Approximate values: calculated results with some random noise added.

Turning to diffusion of interstitial Cr in ordered zinc blende Si<sub>0.5</sub>Ge<sub>0.5</sub> (F-43m, +1 charge state, unpaired electrons: 5), the approximate r2SCAN migration barrier (in all three dimensions) amounts to about 0.56 eV.
At the approximate HSE06 level, the migration barrier (along [0 0 1]) for diffusion of interstitial Ga in zircon-type ZrSiO<sub>4</sub> (I4<sub>1</sub>/amd, +3 charge state) is 0.56 eV.
For the migration barrier (in all three dimensions) of the N–vacancy pair moving on the Si sublattice in 3C-silicon carbide (F-43m, -1 charge state, unpaired electrons: 2), approximate r2SCAN yields about 6.08 eV.
The value we adopt for the approximate r2SCAN migration barrier (along [0 0 1]) of the Al–vacancy pair moving on the Zr sublattice in monoclinic zirconium dioxide (P2<sub>1</sub>/c, -5 charge state) (remark: The guest and the vacancy have formal charges of one sign, so they may repel, and be kept together only by the definition) is 1.90 eV.
Evaluating the migration barrier (within the (1 0 0) plane) for diffusion of interstitial Pd in monoclinic hafnia (P2<sub>1</sub>/c, neutral) with approximate r2SCAN gives 2.8 eV.
Here the migration barrier (in all three dimensions) for Pd migration by the interstitial mechanism in Si (Fd-3m, diamond-cubic, charge 0) is given by approximate HSE06 as about 0.51 eV.
With the approximate r2SCAN functional, the migration barrier (in all three dimensions) for diffusion of interstitial N in molybdenum works out to 1.04 eV.
Modelling the As–vacancy pair moving on the P sublattice in gallium phosphide (+1 charge state) with approximate r2SCAN, one finds that the migration barrier (in all three dimensions) is 2.93 eV.
The approximate HSE06 value of the migration barrier (within the (-1 0 2) plane) for Ca migration by the interstitial mechanism in HfO2 (P21/c, monoclinic, charge +2) is 2.3 eV.
The migration barrier (in all three dimensions) obtained with approximate HSE06 for diffusion of interstitial Co in germanium (+1 charge state, unpaired electrons: 2) (remark: The search reached its limit of time before it had tried every likely hop, so a lower path is likelier than usual) is 0.25 eV.
[approximate r2SCAN] The migration barrier (along [0 0 1]) for diffusion of interstitial La in zircon-type ZrSiO<sub>4</sub> (I4<sub>1</sub>/amd, +3 charge state) (remark: In r2SCAN a form with the displaced host atom further from the guest, or the host further rearranged, lies up to 0.2 eV below the lowest compact form) is about 1.6 eV.
According to approximate HSE06, the migration barrier (along [0 0 1]) for diffusion of interstitial Ru in α-quartz germania (P3<sub>1</sub>21, +2 charge state, unpaired electrons: 2) (remark: If the spin changes on the way, to 4 unpaired electrons, the barrier in r2SCAN could be as low as 0.44 eV; If the spin changes on the way, to 4 unpaired electrons, the barrier in HSE06 could be as low as 0.42 eV) equals 0.59 eV.
In the case of diffusion of interstitial C in tetragonal STO (I4/mcm, +4 charge state), the migration barrier (in all three dimensions) from approximate r2SCAN is 2.2 eV.
Property: migration barrier (in all three dimensions); system: the P–vacancy pair moving on the As sublattice in gallium arsenide (+1 charge state); approximate HSE06 value: about 2.7 eV.
As for the Al–vacancy pair moving on the Y sublattice in bixbyite yttria (Ia-3, -3 charge state), the migration barrier (in all three dimensions) with approximate r2SCAN comes out at 2.20 eV.
In the case of the Si–vacancy pair moving on the B sublattice in zinc blende boron nitride (F-43m, -2 charge state), the migration barrier (in all three dimensions) from approximate HSE06 is 3.45 eV.
The approximate r2SCAN number for the migration barrier (in all three dimensions) of In migration by the vacancy mechanism in Ru (P63/mmc, hcp, on Ru's site, paired with a vacancy of Ru) is about 2.1 eV.
